Estimates from a network trained on simulations for real and hypothetical materials (not calculations).

We ran ML-DFT (r2SCAN) on RhNi3Cu2Se6S2 (space group Cmmm) and found that its interband imaginary permittivity ε″ at 1.5 eV is 21.8.